Calculated results with some random noise added

Formula, Symmetry, System, Theory, Remark, Result
4H-SiC, -, mobile interstitial Ru carrying total charge 0, approximate r2SCAN, -, long-range migration barrier (within the (0 0 1) plane) 1.16 eV
zinc-blende AlAs, -, interstitial La carrying total charge +3, approximate r2SCAN, "In r2SCAN a form with the displaced host atom further from the guest, or the host further rearranged, lies up to 0.2 eV below the lowest compact form", migration barrier (in all three dimensions) 0.28 eV
GaP, F-43m, "Hf migration by the interstitial mechanism, zinc-blende, charge +4", approximate r2SCAN, -, migration barrier (in all three dimensions) 2.48 eV
θ-Al2O3, -, -1 state of H atom at an interstitial site, approximate HSE06, -, diffusion barrier (along [0 1 0]) 1.38 eV
YF3, -, "Ti(i) in charge state +4, orthorhombic", approximate HSE06, -, diffusion barrier (along [0 1 0]) 0.73 eV
ZnS, F-43m, "Sb migration by the interstitial mechanism, zinc-blende, charge +1", approximate r2SCAN, -, migration barrier (in all three dimensions) 1.12 eV
rutile GeO2, -, Na on interstitial sites in the +1 charge state, approximate HSE06, -, migration barrier (along [0 0 1]) 0.17 eV
WSe2, P63/mmc, "0 state of Ni in interstitial configuration, bulk 2H", approximate r2SCAN, -, kinetic barrier to long-range diffusion (within the (0 0 1) plane) 1.31 eV
Ga2O3, C2/m, "interstitial carbon diffusion, β-phase, charge +4", approximate r2SCAN, -, migration barrier (along [0 1 0]) 0.96 eV
GaAs, F-43m, "migration of interstitial Ag, zinc-blende, charge +1", approximate r2SCAN, -, energy barrier for diffusion (excluding formation) (in all three dimensions) 0.25 eV
ZnSe, F-43m, "S_Se–V_Se complex [0], zinc-blende", approximate HSE06, -, rate-limiting migration barrier (in all three dimensions) 2.02 eV